# ML estimates (not first-principles results)

formula  space group  system  method  remark  result
DyZnAsO  R-3m  hydrogen in an interstitial position  an ML model of the study of a defect (r2SCAN, against HSE06's band edges)  further charges may be stable  defect formation energy for a midgap Fermi level, minimized over the allowed atomic chemical potentials 0.59 eV
amorphous As9Se40Ge41In10  -  -  ML-r2SCAN+rVV10  a learned potential made the glass  density ρ 5.09 g cm⁻³